Crystal  Symmetry  Case  Method  Remark  Result
triclinic Cu3TaTeS3  P-1, No. 2  -  ML-r2SCAN  -  specific isochoric heat capacity c_v at T = 298 K 0.308 J/g·K
SrCa6Y2Pd3Rh  P4/nmm  -  ML-r2SCAN  -  lowest plasma frequency ω_p 2.02 eV
monoclinic Na3Mg2US6  C2/m, No. 12  -  ML-r2SCAN  -  estimated minimum vertical gap between the valence and conduction bands 1.55 eV
rhombohedral C24H31ScN9K  R3m, No. 160  -  ML-r2SCAN+rVV10  -  m_h* (ab plane) 12.7 m_e
tetragonal SiCoWO6  P42nm, No. 102  -  ML-r2SCAN+U  -  average phonon frequency ⟨ω⟩ 438 cm^-1
orthorhombic K2Rb4Sn3N6  Ibam, No. 72  -  ML-r2SCAN+rVV10 shifted to the HSE06 gap  -  long-wavelength birefringence 0.111
Cd0.5625Zn0.4375Se–MgSe0.6875S0.3125 heterointerface (substrate: Zn0.625Cd0.375Se(001))  -  -  ML-HSE06 + spin-orbit coupling  -  estimated band gap of the first layer 1.67 eV
orthorhombic Mn2CoIrSi2  Pmn21, No. 31  -  ML-r2SCAN  -  reflectivity (450 nm) 47.3 %
La2MnSnO6  C2/m  -  ML-r2SCAN+U  -  magnetic ordering temperature in the mean-field approximation 19.7 K
orthorhombic Sm3RuO7  C2221, No. 20  -  ML-r2SCAN+rVV10  4f moments left out  maximum local magnetic moment 1.50 μB
monoclinic Ca4TeSeS10  C2/c, No. 15  -  ML-r2SCAN  -  optical birefringence 0.298
orthorhombic MoPd3Pt2  Cmmm, No. 65  -  ML-r2SCAN  -  wavelength at the reflectance minimum 561 nm
tetragonal CaO2(001) on top of cubic GeTe(110)  -  -  ML-r2SCAN+rVV10  -  dipole-induced potential shift at the interface 0.07 eV
triclinic C14H14N2NiO5Te2  P-1, No. 2  -  ML-r2SCAN+rVV10 shifted to the HSE06 gap  -  photovoltaic efficiency limit of a 0.5 μm film from direct optical transitions 1.9 %
Au(111) deposited on TiO2-terminated SrTiO3(001) (cubic perovskite structure)  -  -  ML-r2SCAN+rVV10  this method failed a lab check  effective work of adhesion min(W_sep, 2γ_metal) 0.84 J/m²
RhAuIn3  P3m1  -  ML-r2SCAN  -  rms Fermi velocity ⟨v_F²⟩^(1/2) 9.2 ×10⁵ m/s
tetragonal Ti4NbMn5  P4/mmm, No. 123  -  ML-r2SCAN  -  magnetic ordering temperature in the mean-field approximation 1132 K
orthorhombic Sr3PdP4  Immm, No. 71  -  ML-r2SCAN  -  mean sound speed 3.07 km/s
rhombohedral Na2LaNpO6  R-3, No. 148  -  ML-r2SCAN + spin-orbit coupling  -  r²SCAN energy gap with spin-orbit interaction 1.12 eV
orthorhombic Sr6Mg4MnAlGe8  Pmma, No. 51  -  ML-r2SCAN  -  ε′(633 nm) 13.2
triclinic ScGa3O6  P-1, No. 2  -  ML-r2SCAN shifted to the HSE06 gap  -  index of refraction n for 589 nm light 1.91
R3m InSe(0001) on F-43m CdTe(100)  -  -  ML-r2SCAN+rVV10  -  dipole-induced potential shift at the interface -0.25 eV
trigonal Nb5Ga6W5N  P-31m, No. 162  -  ML-r2SCAN  -  minimum unscreened plasma energy over polarizations 2.63 eV
tetragonal Ba2Sr8Y3MgPd  P-4m2, No. 115  -  ML-r2SCAN  -  volume-specific absorption cross-section σ_abs/V of a small sphere in H₂O (700–1350 nm) 7.91 μm²/μm³
double perovskite Cs2AgAuCl6  I4/mmm, No. 139  -  ML-r2SCAN+rVV10  -  largest frequency gap in the phonon band structure 73 cm^-1
Ba3In4O9  R-3  at 300 K  ML-r2SCAN  -  lattice thermal diffusivity α_L 0.80 mm²/s
tetragonal Ga4Cu  I4/m, No. 87  -  ML-r2SCAN  -  volume-specific absorption cross-section σ_abs/V of a small sphere in H₂O (700–1350 nm) 1.42 μm²/μm³
trigonal NaSc6Ti6C3O24  P-3, No. 147  at 300 kelvin  ML-r2SCAN  -  median relaxation time of heat-carrying phonons 4.8 ps
tetragonal Ca2MgNi  P4/mmm, No. 123  -  ML-r2SCAN  -  volume-specific absorption cross-section σ_abs/V of a small sphere in H₂O (400–700 nm) 32.1 μm²/μm³
Ca(001) deposited on B-terminated MoB2(0001) (rhombohedral MoB2 structure)  -  -  ML-r2SCAN+rVV10  -  vertical distance across the interface 2.02 Å
TaNbSn2  P1  -  ML-r2SCAN  -  magnetization M 0.000 μ_B/atom
orthorhombic La5Mo2O12  Pmn21, No. 31  -  ML-r2SCAN+U and HSE06  -  magnitude of the hydrostatic piezoelectric coefficient d_h 0.95 pC/N